A fitted model's guesses for materials that may not exist (not first-principles results):

When the junction between InGaAs (In content 87.5%) and In0.25Al0.4375Ga0.3125As0.3125Sb0.6875 on InAs(001) is calculated with ML-HSE06 + spin-orbit coupling (remark: this method failed a lab check), the valence band discontinuity ΔEv (positive if higher in In0.875Ga0.125As) is -0.27 eV. When In2 Lu1 Mg12 Te1 (P-3m1, #164) is calculated with ML-r2SCAN, the K0 is 43.8 GPa. When a-GeTeSeS (atomic ratio Ge:Te:Se:S = 46:32:13:9) is calculated with ML-r2SCAN+rVV10 (remark: a learned potential made the glass), the energy of formation is -0.02 eV atom⁻¹. We ran ML-r2SCAN+rVV10 on cubic Sc2O3(110) on top of α-BiTaO4(010) (remark: this method failed a lab check) and found that its work of separation is 1.35 J/m^2. We ran ML-DD-RSH-CAM on N on the O site in Ba1 Cl1 O2 Sb1 (Cmcm, #63) (remark: further charges may be stable) and found that its (-/0) CTL above the VBM is 2.14 eV. When a neutral vacancy on the O sublattice in Lu3 O12 Sc3 W1 (R-3, #148) (O-rich) is calculated with ML-r2SCAN, the defect formation enthalpy ΔHf is 5.97 eV. When P4 Pt1 Si3 (P21/c, #14) is calculated with ML-HSE06, the predicted energy gap is 0.59 eV. When Ag1 Ba2 Ir1 N1 (P4/mmm, #123) is calculated with ML-r2SCAN, the modulus of rigidity (G) is 31.0 GPa.